Q: What does ML-r2SCAN shifted to the HSE06 gap give for tetragonal KSb4F13 [I-4, #82]?
A: The optical absorption edge at 1 μm⁻¹ (direct transitions only) is 6.36 eV.

Q: What does ML-r2SCAN+U shifted to the HSE06 gap give for Mg2Mn3O8 [P63mc]?
A: The optical absorption edge at 1 μm⁻¹ (direct transitions only) is 3.35 eV.

Q: What does ML-r2SCAN+rVV10 shifted to the HSE06 gap give for trigonal N7H8S3 [P31m, #157]?
A: The optical absorption edge at 1 μm⁻¹ (direct transitions only) is 3.75 eV.

Task: estimate the ML-r2SCAN shifted to the HSE06 gap result for tetragonal Cs2NpPaGe4Se15 [I41/a, #88].
Answer: optical absorption edge at 1 μm⁻¹ (direct transitions only) 1.88 eV

Task: estimate the ML-r2SCAN shifted to the HSE06 gap result for Ba2GeS4 [P21/m].
Answer: optical absorption edge at 1 μm⁻¹ (direct transitions only) 3.72 eV

Q: What does ML-r2SCAN shifted to the HSE06 gap give for cubic RaSrNiUO6 [F-43m, #216]?
A: The optical absorption edge at 1 μm⁻¹ (direct transitions only) is 4.10 eV.

Task: estimate the ML-r2SCAN+rVV10 shifted to the HSE06 gap result for orthorhombic cesium neptunium telluride (Cs3NpTe4) [Cmmm, #65].
Answer: optical absorption edge at 1 μm⁻¹ (direct transitions only) 0.83 eV

Q: What does ML-r2SCAN shifted to the HSE06 gap give for trirutile-type magnesium tantalate?
A: The optical absorption edge at 1 μm⁻¹ (direct transitions only) is 4.95 eV.